Surrogate-model predictions (not simulated directly):

When the LuPd(110)/VN(100) interface, fit 2 is calculated with ML-r2SCAN+rVV10, the shortest nearest-neighbor distance across the interface is 2.2 Å.
We ran ML-DFT (r2SCAN) on Sc5Be26GaRu2 (space group No. 12) and found that its Curie–Weiss temperature is 83 K.
When a film of Mo(110) on matlockite-type LaOBr(001) is calculated with ML-r2SCAN+rVV10, the film–substrate separation is 2.4 Å.
When BaRaMg2Ge2O8 (space group No. 19) is calculated with ML-DFT (r2SCAN), the formation energy with SOC is -2.6 eV per atom.